Provenance: each value below was estimated by a machine-learned model emulating the named method, and none was calculated or measured. Some random noise has been added.

Modelling the 1NN complex of Hf on the Zr sublattice with Pt on the Si sublattice in zircon, ZrSiO4 with surrogate HSE06, one finds that the neutral-state binding energy is about 0.57 eV.
As for a pair of adjacent defects in rutile TiO2 comprising substitutional Ru on the Ti site and Si on the O sublattice, the pair stabilization energy (energy saved by combining two neutral defects into a neutral complex) with surrogate HSE06 comes out at 1.3 eV.
In this work, the neutral-state binding energy for a complex of the Cl interstitial and the Pt_Ti substitutional defect at nearest-neighbour separation in rutile TiO2 at the surrogate HSE06 level is 0.72 eV.
The complex binding energy (sum of the two neutral formation energies minus that of the neutral pair) that surrogate HSE06 assigns to one Ni atom in an interstitial position in the first coordination shell of the O monovacancy in TiO2 (I41/amd) is 0.55 eV.
